Estimated by a model fitted to DFT

P-6m2 NbN(10-10) on top of F-43m GaP(100) | ML-predicted r2SCAN+rVV10 (remark: this method failed a lab check: work of separation) | W_sep 1.32 J/m²
Mg(0001)–GeO2(110) (rutile structure) interface | ML-predicted r2SCAN+rVV10 (remark: this method failed a lab check: a work of adhesion's change between two substrates) | W_sep 1.74 J/m²
P63/m Ti3Se4(10-10) on top of I4/mcm Nb5Si3(101) | ML-predicted r2SCAN+rVV10 | W_sep 2.18 J/m²
P21/m ZrTe3(001) on Pa-3 MgTe2(110) | ML-predicted r2SCAN+rVV10 (remark: this method failed a lab check: work of separation) | W_sep 0.26 J/m²
Fm-3m Rb2TeCl6(110) on top of Cmc21 Sr2Nb2O7(010) | ML-predicted r2SCAN+rVV10 | W_sep 0.21 J/m²
R-3 CrI3(0001) on I41/amd ScVO4(100) | ML-predicted r2SCAN+rVV10 | W_sep 0.27 J/m²
P6/mmm NdGa2(10-11) on top of Fm-3m Pt(111) | ML-predicted r2SCAN+rVV10 | W_sep 3.92 J/m²
I41md NbP(101) on top of I-42d CuGaSe2(101) | ML-predicted r2SCAN+rVV10 (remark: this method failed a lab check: work of separation) | W_sep 1.98 J/m²
P6/mmm ZrB2(10-11) on top of Fm-3m PbTe(110) | ML-predicted r2SCAN+rVV10 (remark: this method failed a lab check: work of separation) | W_sep 1.4 J/m²
I4/mcm W5Si3(100) on top of I4/mmm NbGa3(101) | ML-predicted r2SCAN+rVV10 | W_sep 3 J/m²
Pm-3m PrMg(110) on top of Fm-3m Co2FeAl(110) | ML-predicted r2SCAN+rVV10 | W_sep 3 J/m²
P42/mnm TiO2(100) on top of R-3m NaScO2(10-11) | ML-predicted r2SCAN+rVV10 | W_sep 0.77 J/m²
Pnma MgB4(100) on P3121 Se(10-10) | ML-predicted r2SCAN+rVV10 | W_sep 0.95 J/m²
P6/mmm MgB2(0001) on Cmcm CsCuO(100) | ML-predicted r2SCAN+rVV10 (remark: this method failed a lab check: work of separation) | W_sep 0.85 J/m²
Fm-3m Rh(110) on top of Ama2 Sr2GeSe4(010) | ML-predicted r2SCAN+rVV10 (remark: this method failed a lab check: work of separation) | W_sep 1.57 J/m²
I-4 Ni3P(110) on R-3 ZnGeO3(0001) | ML-predicted r2SCAN+rVV10 (remark: this method failed a lab check: work of separation) | W_sep 0.94 J/m²
Pbcn V2C(010) on top of I4/mcm Ta2Ni(110) | ML-predicted r2SCAN+rVV10 | W_sep 5.65 J/m²
P63/mmc Ti(10-10) on top of Cmcm Pd3S(001) | ML-predicted r2SCAN+rVV10 | W_sep 4.49 J/m²
Im-3m Ra(100) on top of Pnma GeSe(001) | ML-predicted r2SCAN+rVV10 (remark: this method failed a lab check: work of separation) | W_sep 1.53 J/m²
I4/mmm WSi2(001) on Pa-3 PdSb2(110) | ML-predicted r2SCAN+rVV10 | W_sep 2.22 J/m²
Pm-3m ScPt(110) on top of Fm-3m VN(100) | ML-predicted r2SCAN+rVV10 | W_sep 2.08 J/m²
Fm-3m Ca(100) on top of Fm-3m HfO2(110) | ML-predicted r2SCAN+rVV10 (remark: this method failed a lab check: work of separation) | W_sep 1.69 J/m²
Fm-3m HoAs(100) on top of P-31m Ta2N(10-10) | ML-predicted r2SCAN+rVV10 | W_sep 2.17 J/m²
Pm-3m CoGa(110) on top of P4mm PbTiO3(210) | ML-predicted r2SCAN+rVV10 (remark: this method failed a lab check: work of separation) | W_sep 1.41 J/m²